# ML estimates for possibly hypothetical materials (not calculations)

We ran ML-HSE06 with spin–orbit coupling on the In$_{x}$Ga$_{1-x}$P (x = 0.5)/Al$_{0.5625}$Ga$_{0.4375}$As$_{0.8125}$P$_{0.1875}$ interface, (110) orientation, at the in-plane lattice constant of AlAs$_{0.0625}$P$_{0.9375}$ (remark: this method failed a lab check) and found that its hole barrier from In$_{0.5}$Ga$_{0.5}$P into Al$_{0.5625}$Ga$_{0.4375}$As$_{0.8125}$P$_{0.1875}$ is 0.0 eV.
When the In$_{0.8125}$Al$_{0.1875}$As$_{0.6875}$Sb$_{0.3125}$/In$_{x}$Al$_{1-x}$As (x = 0.25) interface, (001) orientation, at the in-plane lattice constant of GaAs is calculated with ML-HSE06 with spin–orbit coupling (remark: this method failed a lab check), the hole barrier from In$_{0.8125}$Al$_{0.1875}$As$_{0.6875}$Sb$_{0.3125}$ into In$_{0.25}$Al$_{0.75}$As is 1.0 eV.
We ran ML-HSE06 with spin–orbit coupling on Hg0.3125Zn0.6875S/In0.375Al0.625P on Ge(110) (remark: this method failed a lab check) and found that its hole barrier from Hg$_{0.3125}$Zn$_{0.6875}$S into In$_{0.375}$Al$_{0.625}$P is -0.4 eV.
We ran ML-HSE06 with spin–orbit coupling on In0.4375Al0.3125Ga0.25P/Ge on InP(001) (remark: this method failed a lab check) and found that its hole barrier from In$_{0.4375}$Al$_{0.3125}$Ga$_{0.25}$P into Ge is -1.1 eV.